Estimated by a model fitted to DFT

We ran estimated r²SCAN+rVV10 on ζ-Fe2N-type V2C(111) with a Pt(111) overlayer (remark: this method has passed no lab check, and failed one on pairs that react) and found that its work of separation is 4.55 J/m².
When Pm-3m ScAl3(111) on F-43m ZnSe(110) is calculated with estimated r²SCAN+rVV10 (remark: this method failed a lab check: work of separation), the work of separation is 0.97 J/m².
We ran estimated r²SCAN+rVV10 on Pm-3m TmIn3(111) on Im-3m Nb(100) and found that its work of separation is 2.82 J/m².
When TmIn3(100) grown on Ag2BaSnS4(001) is calculated with estimated r²SCAN+rVV10 (remark: this method failed a lab check: work of separation), the work of separation is 1.19 J/m².
We ran estimated r²SCAN+rVV10 on Pnnm In4Se3(010) on P4/nmm AgLaOS(102) and found that its work of separation is 0.54 J/m².
When tetragonal MoO2(100) grown on Pd7Se2(100) is calculated with estimated r²SCAN+rVV10, the work of separation is 1.18 J/m².
When berlinite-type AlPO4(10−12) with an Al3Sc(111) overlayer is calculated with estimated r²SCAN+rVV10 (remark: this method failed a lab check: a work of adhesion's change between two substrates), the work of separation is 0.79 J/m².
When β-Co(111) grown on CuBS2(110) is calculated with estimated r²SCAN+rVV10 (remark: this method failed a lab check: work of separation), the work of separation is 1.76 J/m².
We ran estimated r²SCAN+rVV10 on ScSi(010) grown on SrPd2(110) and found that its work of separation is 2.79 J/m².
When TaB2(0001) grown on Tc(10-10) is calculated with estimated r²SCAN+rVV10, the work of separation is 5.52 J/m².
We ran estimated r²SCAN+rVV10 on AlGaN2(100) [wurtzite (11-20)] grown on SeO2(100) and found that its work of separation is 1.05 J/m².
We ran estimated r²SCAN+rVV10 on Au(110) grown on V5Si3(100) and found that its work of separation is 3.72 J/m².
When MnIr(112) grown on hexagonal GaN(11-20) is calculated with estimated r²SCAN+rVV10 (remark: this method failed a lab check: work of separation), the work of separation is 2.5 J/m².
We ran estimated r²SCAN+rVV10 on TaSi2(10-10) grown on KLaTe2(10-14) (remark: this method failed a lab check: work of separation) and found that its work of separation is 1.17 J/m².
When Zr3Ge(100) grown on AlP(100) is calculated with estimated r²SCAN+rVV10 (remark: this method failed a lab check: work of separation), the work of separation is 3.4 J/m².
We ran estimated r²SCAN+rVV10 on YH2(111) grown on KHgF3(100) (remark: this method failed a lab check: work of separation) and found that its work of separation is 4.81 J/m².
When Pm-3m MgAg(100) on P42/mnm IrO2(110) is calculated with estimated r²SCAN+rVV10, the work of separation is 4.11 J/m².
When I-4 Cu2ZnSnS4(001) on P21/c ZnAs2(100) is calculated with estimated r²SCAN+rVV10, the work of separation is 0.9 J/m².
We ran estimated r²SCAN+rVV10 on YGe3(010) grown on Ba3As2O8(01-12) (remark: this method failed a lab check: work of separation) and found that its work of separation is 1.08 J/m².
When Tm2O3(110) grown on cubic HfO2(110) is calculated with estimated r²SCAN+rVV10, the work of separation is 3.12 J/m².
When P4/mmm CuAu(001) on Fm-3m Th(111) is calculated with estimated r²SCAN+rVV10, the work of separation is 3.26 J/m².
When Pnma YScO3(110) on Cm ScAl3N4(010) [wurtzite (11-20)] is calculated with estimated r²SCAN+rVV10, the work of separation is 2.57 J/m².
When hexagonal NbN(10-11) grown on TiAl3(101) is calculated with estimated r²SCAN+rVV10, the work of separation is 3.14 J/m².
We ran estimated r²SCAN+rVV10 on SiO2(100) (rutile type) with a Tl(0001) overlayer (remark: this method failed a lab check: a work of adhesion's change between two substrates) and found that its work of separation is 0.45 J/m².
When YPt3(100) grown on VNi3(001) is calculated with estimated r²SCAN+rVV10, the work of separation is 5.52 J/m².
When NbIr(101) grown on Ti(10-11) is calculated with estimated r²SCAN+rVV10, the work of separation is 4.6 J/m².
When Pb(100) grown on InSe(0001) [P63/mmc] is calculated with estimated r²SCAN+rVV10 (remark: this method failed a lab check: work of separation), the work of separation is 0.36 J/m².
We ran estimated r²SCAN+rVV10 on hexagonal GaN(10-10) grown on MgCN2(01-12) and found that its work of separation is 1.58 J/m².
We ran estimated r²SCAN+rVV10 on Fd-3m LuIr2(100) on I41/a CaZnF4(001) (remark: this method failed a lab check: work of separation) and found that its work of separation is 1.58 J/m².
When ErMg(111) grown on SrCN2(11-20) is calculated with estimated r²SCAN+rVV10 (remark: this method failed a lab check: work of separation), the work of separation is 1.28 J/m².
When AlAs(110) grown on Pb2OClF(010) is calculated with estimated r²SCAN+rVV10, the work of separation is 0.75 J/m².
We ran estimated r²SCAN+rVV10 on I41md NbAs(101) on Fd-3m C(110) (remark: this method failed a lab check: work of separation) and found that its work of separation is 4.1 J/m².